Machine-learning estimates (not calculations)

- amorphous P0.67Hf0.33O2.335: ML-r2SCAN with HSE06's shift (remark: a learned potential made the glass; this method failed a lab check) estimated Tauc gap energy ET 6.55 eV
- Na2CrTiSe4 (P2/m, monoclinic), (110) slab: ML-GGA-PBEsol surface energy σ 0.44 J m-2
- amorphous Zn0.33Te0.17Se0.5: ML-r²SCAN (remark: a learned potential made the glass) static dielectric constant 15.1
- SnScH7 (Pa-3, cubic), interstitial H, in the growth that favours it most: ML-r2SCAN with HSE06 band edges (remark: further charges may be stable) E_form (EF at midgap) 0.75 eV
- Bi2Zr6O15 (Pc, monoclinic): ML-r²SCAN (remark: without LO-TO splitting) highest optical phonon frequency at Γ 765 cm⁻¹
- amorphous SiO2/HfO2 with an oxide layer of 75% W and 25% Sc: ML-r²SCAN (remark: a learned potential made the glass; this method failed a lab check; the HfO2 is largely crystalline) threshold voltage shift -0.156 V
- KPb4AcSe6 (I41/amd, tetragonal), temperature: 300: ML-r2SCAN+rVV10 mean κ_lat at 300 K with no phonon–isotope scattering (r2SCAN phonon BTE) 1.00 W m-1 K-1
- tetragonal RuO2(100)/triclinic Te3SeO8(001): ML-r2SCAN+rVV10 (remark: this method failed a lab check) work of interfacial separation 0.49 J m-2
- Ca5Ga2As6 (Pbam), As vacancy: ML-DD-RSH-CAM (remark: further charges may be stable) ε(-/0) − Ev 0.47 eV
- PdTh4N10H10Br2 (P-1, triclinic): ML-r2SCAN+rVV10 K0 44.7 GPa
- Tl in Mo at 600 K: ML-r²SCAN grain boundary segregation free energy -1.36 eV
- amorphous Zr51Hf32Ta17 oxide: ML-r2SCAN with HSE06's shift (remark: a learned potential made the glass; this method failed a lab check) estimated Tauc gap energy ET 4.95 eV
- P4/mbm YB4(110) on Pnma BaCO3(100): ML-r2SCAN+rVV10 with HSE06 band edges (remark: this method failed a lab check) Schottky barrier height for electrons 2.17 eV
- crystalline PtC/ZrO2 interface: ML-r²SCAN (remark: a learned potential made the glass; this method failed a lab check) effective work function 4.56 eV
- Mg3P2 (Ia-3), Li on Mg's site, in the growth that favours it most: ML-r2SCAN with HSE06 band edges (remark: further charges may be stable) E_form (EF at midgap) 0.80 eV
- SrMg3Cu8O12 (Cmm2, orthorhombic): ML-HSE high-frequency dielectric constant 4.62
- MnZn3InWAuS9 (Cm, monoclinic): ML-r2SCAN+rVV10 estimated band-gap energy 0.14 eV
- Ca2SiSe4 (Pnma), P on Si's site: ML-HSE (remark: further charges may be stable) ε(0/+) − Ev 2.12 eV
- Ga2CoTe2WN (Imm2, orthorhombic): ML-HSE estimated band-gap energy 0.09 eV
- ScSiBi4 (P-3, trigonal): ML-r2SCAN+rVV10 formation enthalpy -0.16 eV atom⁻¹
- MnInTeO6 (C2/c, monoclinic): ML-r2SCAN+U hole mass 2.57 m_e
- amorphous La0.6P0.4O1.16N0.5 on monolayer WS2: ML-r2SCAN with hybrid band edges (remark: a learned potential made the glass; this method failed a lab check) conduction band discontinuity (La0.6P0.4O1.16N0.5 minus WS2) 2.89 eV
- Li6Te2S (I4/mmm, tetragonal), (114) slab: ML-r2SCAN+rVV10 IP 4.71 eV
- (AsCl4)(AsF6) (P4/n): ML-r2SCAN+rVV10 effective mass of electrons 1.05 m_e